# Values estimated by a neural network for possibly hypothetical materials (not calculations)

[ML-r2SCAN with hybrid band edges] amorphous Sc0.8Mg0.2O1.4 on monolayer WSe2 (remark: a learned potential made the glass; this method failed a lab check): conduction band offset (Sc0.8Mg0.2O1.4 relative to WSe2) = 2.27 eV